Estimated by a model fitted to DFT

* tetragonal MgF2(110) grown on tetragonal MgH2(110): ML-r²SCAN+rVV10 work of separation 1.59 J/m²